Estimated by a model fitted to DFT

Fd-3m YIr2(100) on Fm-3m ScSb(100) by ML-predicted r2SCAN+rVV10 => work of separation per unit area 2.32 J/m²
Pm-3m HfRu(110) on Pnma BeAl2O4(100) by ML-predicted r2SCAN+rVV10 (remark: this method failed a lab check: work of separation) => work of separation per unit area 2.64 J/m²
tetragonal CoGa<sub>3</sub>(001)/cubic YNiSb(100) junction by ML-predicted r2SCAN+rVV10 (remark: this method failed a lab check: work of separation) => work of separation per unit area 2.31 J/m²
hexagonal Cd(0001)/rhombohedral KBiS<sub>2</sub>(11-20) junction by ML-predicted r2SCAN+rVV10 (remark: this method failed a lab check: work of separation) => work of separation per unit area 0.5 J/m²
cubic Cs<sub>2</sub>TeCl<sub>6</sub>(110)/orthorhombic ScAlO<sub>3</sub>(001) junction by ML-predicted r2SCAN+rVV10 => work of separation per unit area 0.36 J/m²
hexagonal YSi<sub>2</sub>(10-10)/orthorhombic RuGa<sub>2</sub>(001) junction by ML-predicted r2SCAN+rVV10 (remark: this method failed a lab check: work of separation) => work of separation per unit area 2.5 J/m²
hexagonal Hf(10-11)/tetragonal AlInP<sub>2</sub>(112) [zincblende (110)] junction by ML-predicted r2SCAN+rVV10 (remark: this method failed a lab check: work of separation) => work of separation per unit area 2.65 J/m²
Fm-3m LaSe(100) on R-3c IrF3(10-11) by ML-predicted r2SCAN+rVV10 (remark: this method failed a lab check: work of separation) => work of separation per unit area 3.81 J/m²
tetragonal In(110)/rhombohedral MoS<sub>2</sub>(0001) junction by ML-predicted r2SCAN+rVV10 (remark: this method failed a lab check: work of separation) => work of separation per unit area 0.39 J/m²
Bi(0001) bonded to W<sub>2</sub>B(101) by ML-predicted r2SCAN+rVV10 (remark: this method has passed no lab check, and failed one on pairs that react) => interface separation energy 1.88 J/m²
cubic BaS(100)/tetragonal CuBS<sub>2</sub>(101) junction by ML-predicted r2SCAN+rVV10 => work of separation per unit area 0.97 J/m²
P212121 BaSiO3(001) on I4/mmm Cs2HgO2(001) by ML-predicted r2SCAN+rVV10 => work of separation per unit area 0.48 J/m²
Fm-3m Co(111) on Cmcm NiB(010) by ML-predicted r2SCAN+rVV10 => work of separation per unit area 3.78 J/m²
rhombohedral CdCN<sub>2</sub>(01-12)/cubic PbSe(110) junction by ML-predicted r2SCAN+rVV10 => work of separation per unit area 0.49 J/m²
cubic YbIn(110)/cubic SrS(100) junction by ML-predicted r2SCAN+rVV10 (remark: this method failed a lab check: work of separation) => work of separation per unit area 0.79 J/m²
tetragonal MoO<sub>2</sub>(001)/tetragonal HfH<sub>2</sub>(112) junction by ML-predicted r2SCAN+rVV10 => work of separation per unit area 2.95 J/m²
cubic Mo(100)/cubic NaF(100) junction by ML-predicted r2SCAN+rVV10 (remark: this method failed a lab check: work of separation) => work of separation per unit area 1.39 J/m²
NiAl(110) bonded to CoSi(110) by ML-predicted r2SCAN+rVV10 (remark: this method has passed no lab check, and failed one on pairs that react) => interface separation energy 2.79 J/m²
Fm-3m PbSe(100) on I-4m2 KGa3(112) by ML-predicted r2SCAN+rVV10 => work of separation per unit area 0.74 J/m²
cubic Mo(100)/hexagonal Nb<sub>2</sub>GaC(0001) junction by ML-predicted r2SCAN+rVV10 => work of separation per unit area 4.88 J/m²
P-3m1 Tm2O2S(0001) on F-43m ZnS(111)B by ML-predicted r2SCAN+rVV10 => work of separation per unit area 0.61 J/m²
orthorhombic Ru<sub>2</sub>Si(100)/rhombohedral RbLaSe<sub>2</sub>(11-20) junction by ML-predicted r2SCAN+rVV10 (remark: this method failed a lab check: work of separation) => work of separation per unit area 1.63 J/m²
P63/mmc Ti3AlC2(0001) on P-31m Ta2N(10-10) by ML-predicted r2SCAN+rVV10 => work of separation per unit area 4.13 J/m²
tetragonal Mo<sub>5</sub>Si<sub>3</sub>(110)/orthorhombic Pt<sub>3</sub>Ge<sub>2</sub>(100) junction by ML-predicted r2SCAN+rVV10 => work of separation per unit area 4.02 J/m²
orthorhombic PtSi(101)/hexagonal PtSn(10-10) junction by ML-predicted r2SCAN+rVV10 => work of separation per unit area 1.84 J/m²
cubic Ni(111)/tetragonal SrO<sub>2</sub>(001) junction by ML-predicted r2SCAN+rVV10 (remark: this method failed a lab check: work of separation) => work of separation per unit area 3.15 J/m²
Fm-3m Pd(100) on Pnna GeAsSe(001) by ML-predicted r2SCAN+rVV10 (remark: this method failed a lab check: work of separation) => work of separation per unit area 1.79 J/m²
Na(110) bonded to NbC(001) by ML-predicted r2SCAN+rVV10 (remark: this method has passed no lab check, and failed one on pairs that react) => interface separation energy 0.93 J/m²
Fm-3m Ni(111) on I-42d ZnSnSb2(110) by ML-predicted r2SCAN+rVV10 (remark: this method failed a lab check: work of separation) => work of separation per unit area 2.11 J/m²
P6/mmm NdGa2(0001) on Pm-3m NdCd(110) by ML-predicted r2SCAN+rVV10 => work of separation per unit area 2.22 J/m²
Ga(010) on ZrSiO4(101) (zircon structure) by ML-predicted r2SCAN+rVV10 (remark: this method failed a lab check: a work of adhesion's change between two substrates) => interface separation energy 1.15 J/m²
cubic Li<sub>2</sub>Se(110)/orthorhombic Sr<sub>2</sub>GeSe<sub>4</sub>(100) junction by ML-predicted r2SCAN+rVV10 => work of separation per unit area 0.58 J/m²